ML-r2SCAN+rVV10 gives glassy P2O5-La2O3 (39 mol% La2O3, balance P2O5) (remark: a learned potential made the glass) a mass density of 4.2 g/cm^3.